Ni(111) on C(111) (diamond structure) was studied in ML-r2SCAN+rVV10 with HSE06 band edges, where its barrier height ΦBn equals 3.97 eV. Rh(111) deposited on wolframite-structured InTaO₄(010) was studied in ML-r2SCAN+rVV10 with HSE06 band edges, where its barrier height ΦBn equals 2.04 eV. Within ML-r2SCAN+rVV10 with HSE06 band edges, In(101) deposited on C(111) (diamond type) is found to have a barrier height ΦBn of 3.78 eV. Pd(111) deposited on zircon-structured ZrSiO₄(100) was studied in ML-r2SCAN+rVV10 with HSE06 band edges, where its barrier height ΦBn equals 2.62 eV. Ti(0001) deposited on Si₃N₄(0001) (α-silicon nitride type) was studied in ML-r2SCAN+rVV10 with HSE06 band edges, where its barrier height ΦBn equals 3.42 eV. Co(0001) on HfO2(110) (polar orthorhombic hafnia structure) was studied in ML-r2SCAN+rVV10 with HSE06 band edges, where its barrier height ΦBn equals 2.76 eV. Cu(001) deposited on matlockite-structured BiOCl(001) was studied in ML-r2SCAN+rVV10 with HSE06 band edges, where its barrier height ΦBn equals -0.17 eV. Within ML-r2SCAN+rVV10 with HSE06 band edges, TiN(001) deposited on rutile-structured SnO₂(110) is found to have a barrier height ΦBn of -0.60 eV. Within ML-r2SCAN+rVV10 with HSE06 band edges, Ba(110) deposited on M′-fergusonite-structured YTaO₄(010) is found to have a barrier height ΦBn of 0.60 eV. Within ML-r2SCAN+rVV10 with HSE06 band edges, Zn(0001) deposited on TiO₂(001) (brookite type) is found to have a barrier height ΦBn of 0.42 eV. Within ML-r2SCAN+rVV10 with HSE06 band edges, Pd(111) deposited on Zr-ended orthorhombic perovskite-structured CaZrO₃(010) is found to have a barrier height ΦBn of 2.94 eV. K(110) deposited on rutile-structured MgF₂(100) was studied in ML-r2SCAN+rVV10 with HSE06 band edges, where its barrier height ΦBn equals 0.95 eV. Within ML-r2SCAN+rVV10 with HSE06 band edges, Cd(0001) on Zr-ended SrZrO3(101) (orthorhombic perovskite structure) is found to have a barrier height ΦBn of 1.85 eV. Rh(111) deposited on orthorhombic perovskite-structured NaTaO₃(001) was studied in ML-r2SCAN+rVV10 with HSE06 band edges, where its barrier height ΦBn equals 0.68 eV. Sn(100) deposited on orthorhombic perovskite-structured NaTaO₃(001) was studied in ML-r2SCAN+rVV10 with HSE06 band edges, where its barrier height ΦBn equals 0.07 eV. Within ML-r2SCAN+rVV10 with HSE06 band edges, Ta(110) deposited on scheelite-structured LiYF₄(112) is found to have a barrier height ΦBn of 3.61 eV.